The numbers that follow are not calculations or measurements: all are machine-learned estimates of what the specified method would give. Some random noise has been added.

For the segregation energy of S occupying one Si site at the buried interface of Rh₃Se₈-covered Si(001) (remark: an idealized interface), ML-predicted DFT (r2SCAN) yields -3.04 eV.
[ML-predicted DFT (r2SCAN)] The interfacial segregation energy for N at an interstitial site at the boundary between Si(001) and a film of a-SiO₁.₂₂N₀.₅₂ (remark: an idealized interface; a learned potential made the glass) is -0.6 eV.
For Sn at a site normally held by Si at the interface that Si(001) forms with a-Zn₀.₇Zr₀.₃O₁.₃ (remark: an idealized interface; a learned potential made the glass), the interface segregation energy expected from ML-predicted DFT (r2SCAN) is about -0.03 eV.
For the best-site segregation energy (interface minus semiconductor interior) of S at an interstitial site located at the SiGe(110)/Cu boundary (remark: an idealized interface), ML-predicted DFT (r2SCAN) yields -1.8 eV.
With the ML-predicted DFT (r2SCAN) functional, the interface segregation energy (referenced to the dopant inside the semiconductor, negative if the best interface site attracts it) for the ScSi (CrB type)/Si(111) heterointerface hosting a single Mo interstitial (remark: an idealized interface) works out to -2.2 eV.
The ML-predicted DFT (r2SCAN) data give the energy of segregation (dopant at the optimal interface site minus dopant in the semiconductor) for a single B interstitial at an interface site in the NiGe/Si(110) stack (remark: an idealized interface) as -3.7 eV.
The short answer is that the ML-predicted DFT (r2SCAN) segregation energy (best interface site versus semiconductor bulk, negative values favour pile-up) for O at an interstitial site at the plane of contact between a-TiO₂ and Si(001) (remark: an idealized interface; a learned potential made the glass) is -0.9 eV.
Property: interface segregation energy (referenced to the dopant inside the semiconductor, negative if the best interface site attracts it); system: Zr (hcp) on Ge(111) with substitutional In at the interface (remark: an idealized interface); ML-predicted DFT (r2SCAN) value: -0.6 eV.
Based on ML-predicted DFT (r2SCAN), the energy of segregation (dopant at the optimal interface site minus dopant in the semiconductor) for an extra Au atom between lattice sites at the interface that Ge(110) forms with Rh (fcc) (remark: an idealized interface) is estimated at about -2.6 eV.
The ML-predicted DFT (r2SCAN) prediction for the bulk-to-interface transfer energy (dopant energy at the best interface site minus that in the semiconductor) of the Mg_Si substitutional defect in the interfacial region of Gd₅Si₃/Si(111) (remark: an idealized interface) is -2.23 eV.
Within the ML-predicted DFT (r2SCAN) approximation, the segregation energy (dopant energy at the best interface site minus that inside the semiconductor) for interstitial B at the interface between a-ScTaO₄ and Si(001) (remark: an idealized interface; a learned potential made the glass) takes the value about -3.3 eV.
Modelling interstitial Ni at the boundary between Si(001) and a film of a-B₀.₉Hf₀.₁O₁.₅₅ (remark: an idealized interface; a learned potential made the glass) with ML-predicted DFT (r2SCAN), one finds that the segregation energy is about -0.2 eV.
Note on the Pd_i defect where IrGe (MnP type) meets SiGe(110) (remark: an idealized interface): segregation energy (minimum dopant energy over interface sites minus its energy within the semiconductor) with ML-predicted DFT (r2SCAN) is -1.7 eV.
Using ML-predicted DFT (r2SCAN), we find that the interface segregation energy (referenced to the dopant inside the semiconductor, negative if the best interface site attracts it) for a single Na interstitial at the Ge(001) face beneath a layer of TaMoN (remark: an idealized interface) is -1.8 eV.
Property: solute segregation energy (energy with the dopant at its preferred interface site less that with it in the semiconductor); system: one Fe atom in an interstitial position at an interface site in the Pt/Si(001) stack (remark: an idealized interface); ML-predicted DFT (r2SCAN) value: about -1.5 eV.
Applied to interstitial Fe in the interfacial region of W₅Si₃/Si(111) (remark: an idealized interface), ML-predicted DFT (r2SCAN) gives the segregation energy per dopant atom as about -2.65 eV.
